Machine-learning estimates, not calculations

Magnesium hopping between interstitial positions in zinc telluride (ZnTe) (q = +2) was studied in ML-predicted r²SCAN, where its migration barrier equals 0.75 eV.
Within ML-estimated HSE06, scandium hopping between interstitial positions in β-silicon nitride (q = +3) is found to have a migration barrier of 0.31 eV.
Sulfur hopping between interstitial positions in rhombohedral lanthanum aluminate (q = 0) was studied in ML-predicted HSE06, where its migration barrier equals 1.29 eV.
Titanium hopping between interstitial positions in 4H-silicon carbide (q = 0) was studied in estimated r²SCAN, where its migration barrier equals 2.72 eV.